# Output of a DFT surrogate for known or invented materials

monolayer HfS2/PdTe2 interface
functional: ML-r2SCAN+rVV10
unrelaxed W_sep: 0.24 J/m^2

KRbNaAs (space group P-3m1)
functional: ML-HSE06 hybrid DFT
predicted energy band gap: 0.76 eV

MoAg2S4 (space group P-42m, no. 111), F_S defect
functional: ML-HSE06 hybrid DFT
remark: further charges may be stable
(+/0) defect level above the top of the valence band: 0.68 eV

CsAu(110) [Pm-3m]/Sc2O3(110) [Ia-3]
functional: ML-r2SCAN+rVV10 with HSE06 band edges
VBO (CsAu relative to Sc2O3): 2.40 eV

YTlSe2 (space group R-3m, no. 166)
functional: ML-r2SCAN meta-GGA
heat of formation: -1.62 eV/atom

Cd(0001) on a zircon-structured YVO4(100) substrate
functional: ML-r2SCAN+rVV10
remark: this method failed a lab check
W_sep: 0.47 J/m^2

C4H7CdCl3O6S (space group P-1, no. 2)
functional: ML-r2SCAN+rVV10
mh*: 9.7 m₀

Al4Zr5C4 (0001) surface (space group P-3m1, no. 164)
functional: ML-r2SCAN meta-GGA
vacuum work function: 4.17 eV

PdRh (130) surface (space group Cmcm, no. 63)
functional: ML-RPBE
CO adsorption energy using the revised PBE functional of Hammer, Hansen and Nørskov: -1.81 eV

Co9Zr2Y4Si3 (001) surface (space group P212121, no. 19)
functional: ML-RPBE
OH adsorption energy using the revised PBE functional of Hammer, Hansen and Nørskov: -1.86 eV

Sr3RbBr7 (space group C2/m, no. 12)
functional: ML-HSE06 hybrid DFT
predicted energy band gap: 5.46 eV

P-3m1 Sb2Te(0001) on Pnma Sr2Si(001)
functional: ML-r2SCAN+rVV10 with HSE06 band edges
remark: this method failed a lab check
electron barrier height: 0.53 eV

Sb(0001) on a spinel-structured MgAl2O4(001) substrate
functional: ML-r2SCAN+rVV10
remark: this method failed a lab check
W_sep: 0.31 J/m^2

Ba2MgZn3 (space group Cmcm)
functional: ML-DFT (PBEsol)
resistivity ρ at 300 K: 82 μΩ cm

bcc niobium, isolated Te solute atom
functional: ML-r2SCAN meta-GGA
E_sol relative to the pure solute element: -0.65 eV

a-HfSiO4 covered by Co3Lu, interfacial oxygen 7 nm⁻²
functional: ML-r2SCAN meta-GGA
remark: a learned potential made the glass; this method failed a lab check
effective work function: 4.22 eV

junction between GaSb and InAsP (25% P), pseudomorphic on InAs(001)
functional: ML-HSE06 + spin-orbit coupling
remark: this method failed a lab check
VBO (GaSb relative to InAs0.75P0.25): 0.66 eV

CuCoCr4S8 (space group F-43m)
functional: ML-r2SCAN meta-GGA
heat of formation: -0.90 eV/atom

a-HfO2 covered by largely disordered AgAl
functional: ML-r2SCAN meta-GGA
remark: a learned potential made the glass
rigid work of separation: 2.05 J/m^2

Sc2In5NiRh6Au2 (space group C2)
functional: ML-r2SCAN meta-GGA
heat of formation: -0.57 eV/atom

Ag2Mn2Ba15K3Br44 (space group C2/m, no. 12)
functional: ML-r2SCAN+U+rVV10
plasma energy: 0.31 eV

Sc4C2AsS (space group Immm, no. 71)
functional: ML-r2SCAN meta-GGA
bulk modulus B0: 121 GPa

amorphous Se0.8Te0.13P0.07
functional: ML-r2SCAN meta-GGA
remark: a learned potential made the glass
static relative permittivity: 12.4

IrSi on amorphous ZrO2
functional: ML-r2SCAN meta-GGA
remark: a learned potential made the glass
rigid work of separation: 2.07 J/m^2

junction between Al0.0625Ga0.9375As0.25P0.75 and In0.1875Al0.125Ga0.6875P, pseudomorphic on GaP(001)
functional: ML-HSE06 + spin-orbit coupling
remark: this method failed a lab check
CBO (In0.1875Al0.125Ga0.6875P relative to Al0.0625Ga0.9375As0.25P0.75): -0.09 eV

Cu2Pt2La3 (space group C2/m, no. 12)
functional: ML-r2SCAN meta-GGA
shear modulus: 20.6 GPa

CuFe10ZnN8 (space group P4/mmm, no. 123)
functional: ML-r2SCAN meta-GGA
direction-averaged coefficient of linear thermal expansion (CLTE) at 300 K: 9.5 ×10⁻⁶ K⁻¹

Sr3La3Co6Ni36Mo2 (space group P2/m)
functional: ML-r2SCAN meta-GGA
heat of formation: -0.07 eV/atom

strontium indate (space group P6122, no. 178)
functional: ML-r2SCAN meta-GGA
mh*: 4.2 m₀

InMg2PN4 (space group Pmn21, no. 31), Sn_In defect
functional: ML-r2SCAN with HSE06 band edges
remark: further charges may be stable
(+/0) defect level above the top of the valence band: 2.95 eV

Nb on O-terminated diamond(110)
functional: ML-r2SCAN meta-GGA
specific interfacial energy: -3.77 J/m^2

Mg4As2Te (space group P63/mmc, no. 194), H_i defect
functional: an ML model of the study of a defect (r2SCAN, against HSE06's band edges)
remark: further charges may be stable
defect formation energy for a midgap Fermi level, minimized over the allowed atomic chemical potentials: 1.56 eV